Estimated by a model fitted to DFT

| formula | theory | remark | result |
|---|---|---|---|
| Pm-3n Mo3Ga(111) on P6/mmm YGa2(11-20) | ML-predicted r2SCAN+rVV10 | - | ideal work of separation (W_sep) 3.69 J m-2 |
| orthorhombic Ru₂Si (001) on γ′-Cu₃Al (021) | ML-predicted r2SCAN+rVV10 | - | ideal work of separation (W_sep) 3.89 J m-2 |
| body-centered tetragonal In (110) on cubic Ca₃BiN (100) | ML-predicted r2SCAN+rVV10 | this method failed a lab check: work of separation | ideal work of separation (W_sep) 1.32 J m-2 |
| bcc Li (110) on cubic PbTiO₃ (100) | ML-predicted r2SCAN+rVV10 | this method failed a lab check: work of separation | ideal work of separation (W_sep) 1.92 J m-2 |
| cubic YZn (110) on orthorhombic Rh₂S₃ (100) | ML-predicted r2SCAN+rVV10 | this method failed a lab check: work of separation | ideal work of separation (W_sep) 2.87 J m-2 |
| η′-Cu₆Sn₅ (001) on monoclinic TaSb₂ (20-1) | ML-predicted r2SCAN+rVV10 | - | ideal work of separation (W_sep) 1.39 J m-2 |
| rock-salt LiF (100) on rhombohedral CuGaO₂ (01-12) | ML-predicted r2SCAN+rVV10 | - | ideal work of separation (W_sep) 0.41 J m-2 |
| hexagonal Ti₂AlC (0001) on cubic CaF₂ (111) | ML-predicted r2SCAN+rVV10 | this method failed a lab check: work of separation | ideal work of separation (W_sep) 0.87 J m-2 |
| hexagonal Zr₅Al₃C (10-10) on cubic BaMoO₃ (110) | ML-predicted r2SCAN+rVV10 | - | ideal work of separation (W_sep) 2.4 J m-2 |
| orthorhombic V₃B₄ (001) on fcc Pd (100) | ML-predicted r2SCAN+rVV10 | - | ideal work of separation (W_sep) 4.64 J m-2 |
| L12 ScRh₃ (100) on orthorhombic Sr₂In₂O₅ (100) | ML-predicted r2SCAN+rVV10 | this method failed a lab check: work of separation | ideal work of separation (W_sep) 2.82 J m-2 |
| chalcopyrite-type CuPN₂ (100) on monoclinic Ga₄GeO₈ (20-1) | ML-predicted r2SCAN+rVV10 | - | ideal work of separation (W_sep) 0.93 J m-2 |
| orthorhombic Ag₂SeO₄ (011) on cubic MgRh₂O₄ (110) | ML-predicted r2SCAN+rVV10 | - | ideal work of separation (W_sep) 1.74 J m-2 |
| Ta₂Si (112) with a Pd (001) overlayer | ML-predicted r2SCAN+rVV10 | this method has passed no lab check, and failed one on pairs that react | separation work 4.55 J m-2 |
| antifluorite Rh₂P (100) on rhombohedral RbLaO₂ (10-14) | ML-predicted r2SCAN+rVV10 | this method failed a lab check: work of separation | ideal work of separation (W_sep) 1.35 J m-2 |
| F-43m NiMnSb(110) on Pnma LaYO3(100) | ML-predicted r2SCAN+rVV10 | this method failed a lab check: work of separation | ideal work of separation (W_sep) 1.95 J m-2 |